# Predictions of a model fitted to DFT for possibly hypothetical materials

We ran ML-r²SCAN+rVV10 with HSE06 band edges on I replacing Te (ITe) in Bi3SbTe6 (space group #166) (under the most favorable growth conditions for the defect) (remark: further charges may be stable) and found that its formation energy (E_F = E_g/2) is 0.7 eV.
When Cu replacing Zn (CuZn) in HgZn3S4 (space group #31) is calculated with an ML model of the study of a defect (r²SCAN, against HSE06's band edges) (remark: further charges may be stable), the defect formation energy at mid-gap under the most favorable growth conditions is 0.3 eV.
We ran ML-r²SCAN with HSE06 band edges on a Lu interstitial (Lu_i) in CsLuW2O8 (space group #164) (under the most favorable growth conditions for the defect) (remark: further charges may be stable) and found that its formation energy (E_F = E_g/2) is 1.8 eV.
When Cl replacing O (ClO) in Mg3TeO6 (magnesium orthotellurate) (space group #148) (under the most favorable growth conditions for the defect) is calculated with ML-r²SCAN with HSE06 band edges (remark: further charges may be stable), the formation energy (E_F = E_g/2) is 2.0 eV.